Surrogate-model predictions

We ran ML-DFT-r2SCAN on lithium zinc bromide (Li$_6$ZnBr$_8$) (Fm$\bar{3}$m, cubic) and found that its total (electronic + ionic) dielectric constant is 13.4.
When amorphous TiO$_2$-SrO-Y$_2$O$_3$-P$_2$O$_5$ (molar ratio 67.7:24.7:5.4:2.2) is calculated with ML-DFT-r2SCAN (remark: a learned potential made the glass), the DC dielectric constant is 20.4.
When the rhombohedral Y$_2$C(0001)/orthorhombic GeF$_2$(101) interface is calculated with ML-r²SCAN+rVV10 with HSE06 band edges (remark: this method failed a lab check), the n-type SBH is 1.76 eV.
When a Nb(110) contact to single-layer MoTe$_2$ is calculated with ML-r²SCAN+rVV10, the work of separation without relaxation is 1.54 J m⁻².